Surrogate-model predictions

| Formula | Method | Work of separation [J/m2] |
|---|---|---|
| RbO(011) covered by cubic CuI(110) | surrogate r²SCAN+rVV10 | 0.26 |
| Nb2Se(100) covered by MoGe2(001) | surrogate r²SCAN+rVV10 | 2.52 |
| FeNi3(111) covered by YPt3(111) | surrogate r²SCAN+rVV10 | 3.58 |
| Cmmm BiTi8O7(010) on Im-3m W(111) | surrogate r²SCAN+rVV10 | 2.69 |